Neural-network predictions for known or invented materials (not calculations):

With ML-r²SCAN+rVV10, we obtain for the (100) surface of KLa2CuSe4 (space group P21) (from the bulk band edges) an IP of 4.50 eV.
Calculations on BaB$_{2}$O$_{4}$ (space group Pbcn) with ML-r²SCAN+rVV10 yield a predicted band gap of 5.37 eV.
With ML-r2SCAN, we obtain for zirconium molybdenum oxide (ZrMoO$_{4}$) (space group P2$_{1}$/c) a predicted band gap of 0.04 eV.
With ML-r2SCAN, we obtain for the interchange of one Fe atom and one Mg atom in magnesium iron germanide (MgFeGe) (space group P4/nmm) (charge: 0) an energy required to interchange two atoms on nearby lattice sites of 1.71 eV.
With ML-PBEsol, we obtain for scandium silicide (Sc$_{9}$Si$_{7}$) (space group P4$_{2}$/mcm) a B$_{0}$ of 96 GPa.
With ML-r2SCAN, we obtain for LaFe$_{3}$Ge$_{4}$B$_{2}$Rh$_{2}$C (space group I4/mmm) a predicted band gap of 0.00 eV.
Calculations on Ca6OSe2F3 (space group Cc) with ML-r2SCAN yield a m$_{e}$* of 1.07 mₑ.
With ML-HSE06 + SOC, we obtain for In0.5Ga0.5P/Al0.375Ga0.625As on Al0.375Ga0.625P(001) (remark: this method failed a lab check) an E$_{c}$(Al$_{0.375}$Ga$_{0.625}$As) - E$_{c}$(In$_{0.5}$Ga$_{0.5}$P) of 0.03 eV.
With ML-r²SCAN+rVV10, we obtain for 1L h-BN supported on HfN (100) an unrelaxed W$_{sep}$ of 0.54 J/m2.
With ML-HSE06, we obtain for Mg$_{5}$OS$_{4}$ (space group I$\bar{4}$m2) a predicted band gap of 4.09 eV.
Calculations on the trigonal SiO$_{2}$ (01$\bar{1}$1)/rhombohedral AlF$_{3}$ (10$\bar{1}$4) interface with ML-r²SCAN+rVV10 with HSE06 band edges yield an E$_{v}$(SiO$_{2}$) - E$_{v}$(AlF$_{3}$) of 2.99 eV.
With ML-r2SCAN, we obtain for the yttrium scandium bismuth antimonide YScBi₂Sb₂ (space group Pbam) a predicted band gap of 0.00 eV.
Calculations on vanadium selenide (V$_{3}$Se$_{4}$) (space group P6$_{3}$/m) with ML-r2SCAN (remark: without LO-TO splitting) yield a highest phonon wavenumber at q = 0 (without LO–TO splitting) of 293 cm^-1.
With ML-r²SCAN+U, we obtain for Ca2CoZrO6 (space group P21/c) a m$_{e}$* of 1.87 mₑ.
Calculations on sodium magnesium chloride (Na$_{4}$MgCl$_{6}$) (space group R$\bar{3}$c) with ML-r2SCAN yield a predicted band gap of 5.84 eV.
Calculations on ordered V$_{2}$In$_{0.5}$Al$_{0.5}$N (space group P$\bar{6}$m2) with ML-r2SCAN yield a plasma frequency of 2.53 eV.
Calculations on the (1 0 0) surface of bismuth palladium aluminum oxide (BiPdAlO$_{5}$) (space group Pbam) with ML-r2SCAN yield an IP of 5.20 eV.
Calculations on intermetallic MoBiRu$_{2}$ (space group P4/mmm) with ML-r2SCAN yield a plasma frequency of 5.64 eV.
Calculations on the (10$\bar{1}$1) surface of lithium magnesium tin telluride (Li$_{2}$MgSn$_{2}$Te$_{4}$) (space group R$\bar{3}$m) with ML-r2SCAN yield a surface energy of 0.26 J/m2.
Calculations on monolayer GeS on Mo(111) with ML-r²SCAN+rVV10 with HSE06 band edges (remark: this method failed a lab check) yield an electron injection barrier of 1.08 eV.
Calculations on the Pt$_{3}$Sn (111)/Al-ended V$_{2}$AlC (0001) interface with ML-r²SCAN+rVV10 (remark: this method failed a lab check) yield a separation work of 3.64 J/m2.
With ML-r2SCAN, we obtain for the interchange of one Zn atom and one Pd atom in palladium zinc fluoride (PdZn$_{2}$F$_{8}$) (space group P2$_{1}$/c) (charge: 0) an energy required to interchange two atoms on nearby lattice sites of 1.52 eV.
With ML-r²SCAN+rVV10, we obtain for amorphous Si86Fe14 oxide (remark: a learned potential made the glass) a mass per unit volume of 2.45 g/cm³.
Calculations on cesium magnesium iron fluoride (CsMgFeF$_{6}$) (space group Imma) with ML-r²SCAN+U yield a m$_{e}$* of 31 mₑ.